Machine-learning estimates, not calculations

YCu5(0001) on top of CuPN2(100) by ML-predicted r2SCAN+rVV10 (remark: this method failed a lab check: work of separation) → interfacial work of separation 3.5 J/m²
PdCoO2(01-12) on top of VB(010) by ML-predicted r2SCAN+rVV10 → interfacial work of separation 4.1 J/m²
ZnGa2O4(110) on top of orthorhombic SrZrO3(001) by ML-predicted r2SCAN+rVV10 → interfacial work of separation 2.7 J/m²
LiPd(0001) on top of Lu(10-10) by ML-predicted r2SCAN+rVV10 → interfacial work of separation 3.9 J/m²
trigonal SiO2(01-11) on top of trigonal GeO2(01-11) by ML-predicted r2SCAN+rVV10 → interfacial work of separation 2.8 J/m²
TmTl(100) on top of Nb3Sn(110) by ML-predicted r2SCAN+rVV10 → interfacial work of separation 3.3 J/m²
Ni3Sn4(100) on top of NaYS2(10-14) by ML-predicted r2SCAN+rVV10 (remark: this method failed a lab check: work of separation) → interfacial work of separation 1.4 J/m²
Fd-3m MgCu2(110) on P63/mmc Ti(0001) by ML-predicted r2SCAN+rVV10 → interfacial work of separation 3.7 J/m²
InBi(001) on top of V3Si(100) by ML-predicted r2SCAN+rVV10 → interfacial work of separation 2 J/m²
NbSi2(0001) on top of ZrIr3(111) by ML-predicted r2SCAN+rVV10 → interfacial work of separation 5.2 J/m²
AuI(001) on top of Bi2MgO6(100) by ML-predicted r2SCAN+rVV10 → interfacial work of separation 0.3 J/m²
P-3m1 ZrTe2(0001) on P2/c MgWO4(010) by ML-predicted r2SCAN+rVV10 (remark: this method failed a lab check: work of separation) → interfacial work of separation 0.3 J/m²
Immm Sr2PdO3(001) on F-43m AlP(110) by ML-predicted r2SCAN+rVV10 → interfacial work of separation 1 J/m²
Pm-3m Ti3AlN(110) on Im-3m Li(100) by ML-predicted r2SCAN+rVV10 → interfacial work of separation 2.1 J/m²
P63/mmc Tb(10-10) on R-3c Zr3O(10-11) by ML-predicted r2SCAN+rVV10 → interfacial work of separation 3.1 J/m²
V5Si3(101) on top of Cu3Sn(100) by ML-predicted r2SCAN+rVV10 → interfacial work of separation 3 J/m²
Zr(0001) on top of Hf2Si(211) by ML-predicted r2SCAN+rVV10 → interfacial work of separation 3.8 J/m²
Co2Si(100) on top of CuGaTe2(110) by ML-predicted r2SCAN+rVV10 (remark: this method failed a lab check: work of separation) → interfacial work of separation 2.3 J/m²
WC(11-20) on top of TaP(101) by ML-predicted r2SCAN+rVV10 → interfacial work of separation 3.8 J/m²
Cu3Au(111) on Sc-ended ScB2(11−21) (aluminium diboride structure) by ML-predicted r2SCAN+rVV10 (remark: this method has passed no lab check, and failed one on pairs that react) → interfacial work of separation 2.4 J/m²
MnP-type NiSi(111) covered by Ag(001) by ML-predicted r2SCAN+rVV10 (remark: this method has passed no lab check, and failed one on pairs that react) → interfacial work of separation 2.2 J/m²
Al2O3(11−20) (corundum type) covered by Pb(001) by ML-predicted r2SCAN+rVV10 (remark: this method failed a lab check: a work of adhesion's change between two substrates) → interfacial work of separation 0.5 J/m²
B-terminated CuAl2-type Mo2B(001) covered by La(111) by ML-predicted r2SCAN+rVV10 (remark: this method has passed no lab check, and failed one on pairs that react) → interfacial work of separation 3.1 J/m²
WP2(111) on top of Ni2In3(10-10) by ML-predicted r2SCAN+rVV10 → interfacial work of separation 2.6 J/m²
Bi2O3(10-1) on top of Rb3AuO(110) by ML-predicted r2SCAN+rVV10 → interfacial work of separation 0.8 J/m²
hexagonal C(0001) on top of Ge2Sb2Te5(0001) by ML-predicted r2SCAN+rVV10 (remark: this method failed a lab check: work of separation) → interfacial work of separation 0.3 J/m²
I4/mmm Pa(101) on I4/mcm V5Si3(101) by ML-predicted r2SCAN+rVV10 → interfacial work of separation 4 J/m²
Pnma Ni3B(001) on P4/mmm FePd(001) by ML-predicted r2SCAN+rVV10 → interfacial work of separation 5 J/m²
SrHfO3(001) on top of CaF2(111) by ML-predicted r2SCAN+rVV10 → interfacial work of separation 1 J/m²
Pm-3m AuZn(100) on Pna21 CdP2(010) by ML-predicted r2SCAN+rVV10 (remark: this method failed a lab check: work of separation) → interfacial work of separation 1.3 J/m²
P-3m1 Ta2C(01-11) on P63/mmc CrSb(10-10) by ML-predicted r2SCAN+rVV10 → interfacial work of separation 2.8 J/m²
LaMg(100) on top of BaCu2O2(001) by ML-predicted r2SCAN+rVV10 (remark: this method failed a lab check: work of separation) → interfacial work of separation 2.5 J/m²